crystal & symmetry & theory & G [GPa] \\
\hline
triclinic Cr$_{2}$MnPd$_{2}$O$_{8}$ & P-1, triclinic & ML-r2SCAN+U & 69 \\
Mg2ZrSn & P4/nmm & ML-r2SCAN+rVV10 & 33.3 \\
triclinic Rb$_{2}$MnAlBi$_{2}$ & P-1, triclinic & ML-r2SCAN+rVV10 & 8.3 \\
CsKSr2Nb4O12 & P-3m1 & ML-r2SCAN+rVV10 & 103 \\
tetragonal SnGe$_{17}$Bi$_{2}$Te$_{16}$ & P-4m2, tetragonal & ML-r2SCAN+rVV10 & 24.3 \\
Mg2Au6Al & P42/mnm & ML-r²SCAN & 27.3 \\
trigonal Ti$_{13}$W$_{6}$P$_{21}$ & P-31m, trigonal & ML-r²SCAN & 101 \\
Zr3Cu & P4/mmm & ML-r²SCAN & 42.3 \\
trigonal Lu$_{6}$Mo$_{2}$Fe$_{9}$Al & P-3m1, trigonal & ML-r²SCAN & 56 \\
triclinic HfRu$_{5}$Cu$_{2}$ & P1, triclinic & ML-r²SCAN & 101 \\
hexagonal Ag$_{6}$Zn$_{2}$Si & P-62m, hexagonal & ML-r²SCAN & 28.6 \\
rhombohedral Sc$_{4}$Al$_{2}$VZn$_{2}$Ga$_{3}$ & R3, rhombohedral & ML-GGA-PBEsol & 58 \\
hexagonal TiMo$_{2}$ZnC$_{2}$ & P6$_{3}$/mmc, hexagonal & ML-r²SCAN & 122 \\
monoclinic Pt$_{3}$CuGa & C2/c, monoclinic & ML-r²SCAN & 60 \\
orthorhombic La$_{7}$Mn$_{3}$Fe$_{8}$As$_{18}$ & Pmma, orthorhombic & ML-r²SCAN & 45.1 \\
tetragonal Hf$_{4}$VSi$_{3}$ & I4/mcm, tetragonal & ML-r²SCAN & 94 \\
orthorhombic NiPtGa & Pnma, orthorhombic & ML-r²SCAN & 50 \\
orthorhombic TiCuAu$_{4}$ & Pmmm, orthorhombic & ML-r²SCAN & 36.8 \\
rhombohedral DyNb$_{3}$(PO$_{4}$)$_{6}$ & R3, rhombohedral & ML-r²SCAN & 39.3 \\
monoclinic Cs$_{3}$BAsP & Cc, monoclinic & ML-r²SCAN & 5.8 \\
monoclinic BiRuO$_{4}$ & P2$_{1}$, monoclinic & ML-r2SCAN+rVV10 & 64 \\
Bi2MoO6 & P21 & ML-r2SCAN+rVV10 & 39.2 \\
K2NaAsO4·6H2O & Cc & ML-r²SCAN & 11.7 \\
C4H2KN3O & P2 & ML-r2SCAN+rVV10 & 7.3 \\
Nd2Tb4O9 & C2/m & ML-r²SCAN & 65 \\
rhombohedral SrCa$_{7}$V$_{6}$O$_{14}$ & R-3, rhombohedral & ML-r2SCAN+U+rVV10 & 92 \\
trigonal Nb$_{2}$VC$_{3}$ & P-3m1, trigonal & ML-GGA-PBEsol & 211 \\
monoclinic PbNiCo$_{2}$F$_{8}$ & P2/m, monoclinic & ML-r2SCAN+U & 27.5 \\
TlInCl3 & P21/c & ML-r2SCAN+rVV10 & 5.9 \\
rhombohedral SrFe$_{2}$GeP & R3m, rhombohedral & ML-r²SCAN & 41.8 \\
FeCo7Ag2S2 & P3m1 & ML-r²SCAN & 42.9 \\
tetragonal Ca$_{4}$Al$_{6}$O$_{12}$(SeO$_{4}$) & I-4, tetragonal & ML-r²SCAN & 32.4 \\